Surrogate-model predictions

Q: What does ML-estimated HSE06 give for the Ga monovacancy directly beside one Se atom in place of a host O atom in beta-Ga2O3 (C2/m)?
A: The defect-pair binding energy for Se_O(0) + v_Ga(-3) → Se_O–v_Ga(-3) is 0.98 eV.

Task: estimate the ML-predicted HSE06 result for Mg occupying one Hf site adjacent to interstitial O in monoclinic HfO2.
Answer: association energy for Mg_Hf(0) + O_i(0) → Mg_Hf–O_i(0) 1.41 eV

Q: What does estimated HSE06 give for the Be_i-Cl_i complex in 4H-SiC?
A: The E_B (neutral) is 1.54 eV.

Q: What does surrogate HSE06 give for the 1NN complex of a single Cu atom replacing Zr with Sr substituting for Zr in m-ZrO2?
A: The neutral complex dissociation energy is 1.39 eV.

Q: What does estimated HSE06 give for substitutional Ag on the Al sublattice paired with Te substituting for O in α-Al2O3?
A: The binding energy (positive if they attract) (Ag_Al(+1) + Te_O(+4) → Ag_Al–Te_O(+5)) is 2.96 eV.

Q: What does surrogate HSE06 give for an interstitial Na atom paired with an interstitial H atom at nearest-neighbour distance in silicon?
A: The binding energy (positive if they attract) (between neutral defects) is 1.5 eV.

Q: What does ML-predicted HSE06 give for the first-neighbour pair formed by Cd occupying one Si site and a vacancy left by a missing Si atom in alpha-quartz SiO2 (P3221)?
A: The association energy for Cd_Si(-2) + v_Si(-4) → Cd_Si–v_Si(-6) is -2.51 eV.